## HfSi/HfSiO4 gate stack
ML-r2SCAN results
remark: a learned potential made the glass
unrelaxed interfacial separation energy per unit area: 1.64 J/m^2

## K6Na2Li6Hg3S13 [#21]
ML-DD-RSH-CAM with spin-orbit coupling results
predicted band gap Eg: 3.04 eV

## amorphous Zr55Al36Ti9 oxide
ML-r²SCAN+rVV10 results
remark: a learned potential made the glass
material density: 4.67 g cm⁻³

## Mg0.6875Zn0.3125Te/MgTe heterojunction, strained to ZnTe (001)
ML-HSE06 with spin–orbit coupling results
remark: this method failed a lab check
conduction band offset ΔEc (positive if lower in Zn0.3125Mg0.6875Te): 0.12 eV